Estimated by a model fitted to DFT

We ran surrogate r2SCAN+rVV10 on In (101) on top of CuBS2 (110) (remark: this method failed a lab check: work of separation) and found that its ideal work of separation (W_sep) is 0.45 J/m^2.
We ran surrogate r2SCAN+rVV10 on Fm-3m NaBr(100) on P43212 Y2Ge2O7(001) and found that its ideal work of separation (W_sep) is 0.5 J/m^2.
We ran surrogate r2SCAN+rVV10 on ZrSi2 (010) on top of ZnCr2O4 (100) (remark: this method failed a lab check: work of separation) and found that its ideal work of separation (W_sep) is 2.96 J/m^2.
When Ta5B6 (010) on top of Y2Si2O7 (110) is calculated with surrogate r2SCAN+rVV10 (remark: this method failed a lab check: work of separation), the ideal work of separation (W_sep) is 1.49 J/m^2.
We ran surrogate r2SCAN+rVV10 on Pd7Se4 (100) on top of K (100) and found that its ideal work of separation (W_sep) is 1.5 J/m^2.
We ran surrogate r2SCAN+rVV10 on I41md NbP(001) on F-43m NdPdBi(110) (remark: this method failed a lab check: work of separation) and found that its ideal work of separation (W_sep) is 2.77 J/m^2.
When Pd13Te3 (100) on top of VP (10-10) is calculated with surrogate r2SCAN+rVV10, the ideal work of separation (W_sep) is 2.88 J/m^2.
When Nb3Se4 (11-20) on top of Ni3Si (100) is calculated with surrogate r2SCAN+rVV10, the ideal work of separation (W_sep) is 2.07 J/m^2.
We ran surrogate r2SCAN+rVV10 on hexagonal NbN (10-10) on top of PtAl (111) and found that its ideal work of separation (W_sep) is 1.73 J/m^2.
When Fd-3m LaPt2(110) on P2/c GdTaO4(001) is calculated with surrogate r2SCAN+rVV10 (remark: this method failed a lab check: work of separation), the ideal work of separation (W_sep) is 1.44 J/m^2.
When FeCo (110) on top of NiSb (10-11) is calculated with surrogate r2SCAN+rVV10, the ideal work of separation (W_sep) is 2.92 J/m^2.
We ran surrogate r2SCAN+rVV10 on ScSb (100) on top of Th (100) and found that its ideal work of separation (W_sep) is 1.67 J/m^2.
When RuO2 (110) on top of LaNi2 (110) is calculated with surrogate r2SCAN+rVV10, the ideal work of separation (W_sep) is 3.55 J/m^2.
We ran surrogate r2SCAN+rVV10 on Nb2Se (001) on top of CoAl (111) and found that its ideal work of separation (W_sep) is 2.51 J/m^2.
We ran surrogate r2SCAN+rVV10 on Fm-3m Cu(111) on Im-3m Cr(100) and found that its ideal work of separation (W_sep) is 2.95 J/m^2.
When I4/mmm NbPd3(001) on F-43m GaAs(100) is calculated with surrogate r2SCAN+rVV10 (remark: this method failed a lab check: work of separation), the ideal work of separation (W_sep) is 2.96 J/m^2.
We ran surrogate r2SCAN+rVV10 on Cu6Sn5 (001) on top of YAg (100) and found that its ideal work of separation (W_sep) is 2.85 J/m^2.
We ran surrogate r2SCAN+rVV10 on Li(110) on Ni2B(101) (CuAl2 structure) (remark: this method has passed no lab check, and failed one on pairs that react) and found that its separation work is 2.72 J/m^2.
We ran surrogate r2SCAN+rVV10 on TaAs2 (20-1) on top of Ba2ZnAs2 (010) (remark: this method failed a lab check: work of separation) and found that its ideal work of separation (W_sep) is 0.93 J/m^2.
When TiSb2 (112) on top of TaSe3 (001) is calculated with surrogate r2SCAN+rVV10, the ideal work of separation (W_sep) is 0.66 J/m^2.
When PaIr3 (100) on top of GeF2 (011) is calculated with surrogate r2SCAN+rVV10 (remark: this method failed a lab check: work of separation), the ideal work of separation (W_sep) is 2.24 J/m^2.
We ran surrogate r2SCAN+rVV10 on Pnma MoGe2(001) on I4/m Nb4N5(100) and found that its ideal work of separation (W_sep) is 2.26 J/m^2.
When Zn (10-10) on top of bcc W (100) is calculated with surrogate r2SCAN+rVV10, the ideal work of separation (W_sep) is 3.63 J/m^2.
When ZrTe3 (10-1) on top of CaZrO3 (100) is calculated with surrogate r2SCAN+rVV10 (remark: this method failed a lab check: work of separation), the ideal work of separation (W_sep) is 0.92 J/m^2.
We ran surrogate r2SCAN+rVV10 on Fd-3m ZnAl2O4(110) on F-43m BeTe(110) and found that its ideal work of separation (W_sep) is 1.55 J/m^2.
When P-3m1 BaMg2As2(0001) on P63mc ZnS(0001)A [4H polytype] is calculated with surrogate r2SCAN+rVV10, the ideal work of separation (W_sep) is 0.54 J/m^2.
We ran surrogate r2SCAN+rVV10 on Sn (110) on top of Ru (10-10) and found that its ideal work of separation (W_sep) is 3.46 J/m^2.
When P42/nmc Nb4O5(100) on Cmcm CaSO4(010) is calculated with surrogate r2SCAN+rVV10 (remark: this method failed a lab check: work of separation), the ideal work of separation (W_sep) is 1.01 J/m^2.
We ran surrogate r2SCAN+rVV10 on Pm-3m AuZn(100) on Fm-3m LaN(100) (remark: this method failed a lab check: work of separation) and found that its ideal work of separation (W_sep) is 1.69 J/m^2.
When Fm-3m PtIn2(111) on P6/mmm NbAu2(10-10) is calculated with surrogate r2SCAN+rVV10, the ideal work of separation (W_sep) is 2.82 J/m^2.
When MoP (10-11) on top of W2C (101) is calculated with surrogate r2SCAN+rVV10, the ideal work of separation (W_sep) is 4.19 J/m^2.
When Ti3O (10-11) on top of TbZn (110) is calculated with surrogate r2SCAN+rVV10, the ideal work of separation (W_sep) is 3.03 J/m^2.